A Ti vacancy (Vac_Ti) in V₂TiGe₃O₈ (space group Fdd2) (defect formation energy minimized over growth conditions) was studied in ML-r2SCAN with HSE06 band edges (remark: further charges may be stable), where its energy of defect formation with the Fermi level at the gap centre equals 1.64 eV. Within an ML model of the study of a defect (r2SCAN, against HSE06's band edges, with one trapped carrier's self-interaction removed), a Si-on-Ga substitution (Si_Ga) in GaLaO₃ (space group Pnma) (remark: further charges may be stable) is found to have a defect formation enthalpy at mid-gap E_F under the growth conditions most favourable to the defect of 0.45 eV. Cl on Te's site in HfSnTe4 (space group Cmc21) (in the growth that favours it most) was studied in ML-r2SCAN+rVV10 with HSE06 band edges (remark: further charges may be stable), where its energy of defect formation with the Fermi level at the gap centre equals 0.76 eV. Within ML-r2SCAN with HSE06 band edges, a F-on-O substitution (F_O) in Y₈CaSi₆O₂₅ (space group Cc) (defect formation energy minimized over growth conditions) (remark: further charges may be stable) is found to have an energy of defect formation with the Fermi level at the gap centre of -0.38 eV.